Machine-learning estimates, not calculations

ML-predicted HSE06 predicts that a bromine-on-carbon substitution paired with fluorine at an interstitial site (Br_{C}–F_{i}) in 4H-SiC has a pairing energy (Fermi energy at the valence band edge, positive if bound) of 0.06 eV.
ML-HSE06 predicts that a silicon-on-gallium substitution paired with chlorine at an interstitial site (Si_{Ga}–Cl_{i}) in beta-Ga2O3 has a pairing energy (Si_{Ga}^+1 + Cl_{i}^-1 → (Si_{Ga}-Cl_{i})^0, positive if bound) of 0.52 eV.
ML-estimated HSE06 gives Nb on Ti's site next to Sc on Ti's site in anatase TiO2 (I41/amd) a pairing energy (Nb_{Ti}^+1 + Sc_{Ti}^0 → (Nb_{Ti}-Sc_{Ti})^+1, positive if bound) of 0.02 eV.
surrogate HSE06 predicts that an iodine-on-oxygen substitution paired with a tantalum-on-hafnium substitution (IO–TaHf) in m-HfO2 has a pairing energy (I_{O}^+3 + Ta_{Hf}^+1 → (I_{O}-Ta_{Hf})^+4, positive if bound) of -0.46 eV.